Output of a DFT surrogate for possibly hypothetical materials

We ran ML-DFT-r2SCAN on the scandium arsenide/c-BN (001) interface and found that its interfacial energy σ is 3.51 J m⁻².